Surrogate-model predictions

Compound; Method; Remark; Work of separation W_sep [J/m²]
orthorhombic RuB2(110)/monoclinic SrNb2O6(010) junction; ML-estimated r²SCAN+rVV10; this method failed a lab check: work of separation; 1.74
Sr(001) on Si-ended La2SiO5(010) (X1 oxyorthosilicate structure); ML-estimated r²SCAN+rVV10; this method failed a lab check: a work of adhesion's change between two substrates; 0.8
Fm-3m CaS(100) on Fm-3m CsF(100); ML-estimated r²SCAN+rVV10; -; 0.68
Al(001) on Nb2O5(111) (B-type pentoxide structure); ML-estimated r²SCAN+rVV10; this method failed a lab check: a work of adhesion's change between two substrates; 1.37
P63/mcm Ti5Si3(0001) on R-3 YI3(0001); ML-estimated r²SCAN+rVV10; this method failed a lab check: work of separation; 1.01
I4/mcm Ni2B(101) on P-6m2 MoC(10-10); ML-estimated r²SCAN+rVV10; -; 4.54
rhombohedral AgScO2(0001)/hexagonal GaN(0001)A junction; ML-estimated r²SCAN+rVV10; -; 1.83
P4/mmm CoPt(001) on Pnnm FeAs2(101); ML-estimated r²SCAN+rVV10; this method failed a lab check: work of separation; 3.37
NaCl-type HgPo(100)/orthorhombic Na2PtO2(010) junction; ML-estimated r²SCAN+rVV10; this method failed a lab check: work of separation; 0.94
tetragonal Pd4Se(110)/cubic GaAs(100) junction; ML-estimated r²SCAN+rVV10; this method failed a lab check: work of separation; 2.57
rhombohedral Ti5Al2C3(0001)/rhombohedral LaAlO3(0001) junction; ML-estimated r²SCAN+rVV10; this method failed a lab check: work of separation; 2
C49 HfGe2(010)/orthorhombic Zr2Se(100) junction; ML-estimated r²SCAN+rVV10; -; 2.35
hexagonal YCu5(10-10)/tetragonal NbP(101) junction; ML-estimated r²SCAN+rVV10; -; 3.34
β-Co(110)/orthorhombic PtGe2(101) junction; ML-estimated r²SCAN+rVV10; -; 3
rhombohedral BaTiO3(11-20)/cubic TiCoSb(100) junction; ML-estimated r²SCAN+rVV10; -; 1.48
cubic Laves phase PrMg2(100)/hexagonal Mg(10-10) junction; ML-estimated r²SCAN+rVV10; -; 1.58
hexagonal Nb5N6(0001)/rhombohedral BiI3(0001) junction; ML-estimated r²SCAN+rVV10; this method failed a lab check: work of separation; 1.35
Bi(0001) on Y-ended YB2(11−21) (aluminium diboride structure); ML-estimated r²SCAN+rVV10; this method has passed no lab check, and failed one on pairs that react; 1.29
orthorhombic Mo2C(101)/orthorhombic BaZnF4(010) junction; ML-estimated r²SCAN+rVV10; this method failed a lab check: work of separation; 0.81
monoclinic TiO(201)/cubic Fe(110) junction; ML-estimated r²SCAN+rVV10; -; 3.45
P-6m2 MoC(11-20) on Pnma Sr2Si(001); ML-estimated r²SCAN+rVV10; this method failed a lab check: work of separation; 2.01
orthorhombic Ir2Si(001)/trigonal Ni2In3(0001) junction; ML-estimated r²SCAN+rVV10; -; 3.1
I4/mmm TiAl3(101) on Pmn21 Cu2MgSiS4(010); ML-estimated r²SCAN+rVV10; this method failed a lab check: work of separation; 1.46
body-centered cubic W(100)/orthorhombic Pt2Ge3(201) junction; ML-estimated r²SCAN+rVV10; -; 4.21